Surrogate-model predictions

formula  theory  remark  work of separation [J/m²]
Cu$_{2}$CdSiTe$_{4}$(001)/CaSe(100)  ML-predicted r2SCAN+rVV10  -  0.61
MgBr$_{2}$(0001)/Sr$_{2}$TiO$_{4}$(001)  ML-predicted r2SCAN+rVV10  -  0.25
V$_{2}$AlC(0001)/TaB$_{2}$(10-11)  ML-predicted r2SCAN+rVV10  -  4.62
film of RuAl(110) on C-terminated Ti$_{3}$AlC(001)  ML-predicted r2SCAN+rVV10  this method has passed no lab check, and failed one on pairs that react  4.12
Ru(10-11)/Mo$_{3}$Si(100)  ML-predicted r2SCAN+rVV10  -  5.47
Co$_{2}$FeSi(110)/Sr$_{3}$SnO(100)  ML-predicted r2SCAN+rVV10  -  2.09
P6322 Ni3N(0001) on P63/mmc Hf(0001)  ML-predicted r2SCAN+rVV10  -  5.65
ScGe$_{2}$(021)/cubic LaAlO$_{3}$(110)  ML-predicted r2SCAN+rVV10  this method failed a lab check: work of separation  1.71
Sc(0001) on TiN(110) (rock salt structure)  ML-predicted r2SCAN+rVV10  this method has passed no lab check, and failed one on pairs that react  4.05
Ti$_{3}$SiC$_{2}$(0001)/Mo$_{2}$GaC(0001)  ML-predicted r2SCAN+rVV10  -  6.06
P42/mmc PtS(112) on P42/mnm MgF2(100)  ML-predicted r2SCAN+rVV10  -  0.32
P63/mmc Os(0001) on P4/mmm FePt(100)  ML-predicted r2SCAN+rVV10  -  4.79
film of Hf(0001) on ScPO$_{4}$(100)  ML-predicted r2SCAN+rVV10  this method failed a lab check: a work of adhesion's change between two substrates  1.32
Cr$_{2}$AlC(0001)/SrCuAs(11-20)  ML-predicted r2SCAN+rVV10  this method failed a lab check: work of separation  2.6
FeRh(110)/BaSe$_{3}$(100)  ML-predicted r2SCAN+rVV10  this method failed a lab check: work of separation  2.46
tetragonal PbTiO$_{3}$(100)/CeO$_{2}$(110)  ML-predicted r2SCAN+rVV10  -  1.84
TiAlN$_{2}$(001) [rock salt (100)]/Fe$_{3}$Si(100)  ML-predicted r2SCAN+rVV10  -  5.25
Pa(110)/Nb$_{2}$C(100)  ML-predicted r2SCAN+rVV10  -  4.57
GaAs(110)/CuInSe$_{2}$(110)  ML-predicted r2SCAN+rVV10  -  1.34
Ni$_{3}$Si(110)/Be(10-10)  ML-predicted r2SCAN+rVV10  -  5.45
Ta$_{2}$B(001)/Cs$_{2}$HgO$_{2}$(101)  ML-predicted r2SCAN+rVV10  this method failed a lab check: work of separation  0.59
Pmn21 Cu3AsS4(110) on P42/mnm SnO2(100)  ML-predicted r2SCAN+rVV10  -  0.39
P-3m1 SnSe2(0001) on P21/m PbTi3O7(001)  ML-predicted r2SCAN+rVV10  -  0.39
I4/m Ti5Se4(110) on Pmc21 AlInN2(010) [wurtzite (10-10)]  ML-predicted r2SCAN+rVV10  this method failed a lab check: work of separation  1.5